Compound  Symmetry  Theory  Reflectance at 650 nm [%]
GaIr2BaGe  I4mm  ML-r2SCAN meta-GGA  46.8
ZnNbAgY  P4mm  ML-r2SCAN meta-GGA  56.4
Ir10Co3Fe2  Aea2  ML-r2SCAN meta-GGA  71.6
ScPt2Cu3  P6/mmm  ML-r2SCAN meta-GGA  58.3
SnIn4Au3Ba2  P-4m2  ML-r2SCAN meta-GGA  60.4
ScYSbSe  R3m  ML-r2SCAN+rVV10  37.9
Zn3PdBa  Pm-3m  ML-r2SCAN meta-GGA  40.7
Cr6GeAl8  R-3  ML-r2SCAN meta-GGA  50.3
Pb8Fe8Si23  I4/mmm  ML-r2SCAN+U  52.2
Ni2RhSi6  Fm-3m  ML-r2SCAN+rVV10  35.8
Y4Zn7Si6  Im-3m  ML-r2SCAN meta-GGA  58.4
Co2TeAsP  Pmm2  ML-r2SCAN meta-GGA  49.4
OsTmB2  Pnma  ML-r2SCAN meta-GGA  48.4
Co5Ta4  I4/mmm  ML-r2SCAN meta-GGA  54.8
InRh3Sc2  R-3m  ML-r2SCAN meta-GGA  60.5
Sn6Te5  C2/m  ML-r2SCAN+rVV10  70.1
AlZrSc2N  P4/mmm  ML-r2SCAN meta-GGA  51.2
GaIn3Ir3  R-3m  ML-r2SCAN meta-GGA  56.7
Mn2USi2  I4/mmm  ML-r2SCAN meta-GGA  52.1
Pd2Fe3Y  P6/mmm  ML-r2SCAN meta-GGA  59.1
CuPtNi14  Amm2  ML-r2SCAN meta-GGA  70.0
Fe8Al3Sc3Si6  Pmmm  ML-r2SCAN meta-GGA  51.0
Ni7Yb3B2  R-3m  ML-r2SCAN meta-GGA  58.8
SrPt2Mo  P4/mmm  ML-r2SCAN meta-GGA  55.3
In3Ni4Zr2  P-3m1  ML-r2SCAN meta-GGA  47.0
W9As  P4/nmm  ML-r2SCAN meta-GGA  57.5
OsSr2Ge2  C2/m  ML-r2SCAN meta-GGA  40.3
Ca3PdGa3Ge2  P-62m  ML-r2SCAN meta-GGA  57.6
SrScAgGa  Amm2  ML-r2SCAN meta-GGA  55.4
Pt2YBa2  Immm  ML-r2SCAN meta-GGA  50.8
Al5Cu2La5  P-3m1  ML-r2SCAN meta-GGA  60.6
Zn3Ni2Ca2  C2/m  ML-r2SCAN meta-GGA  59.7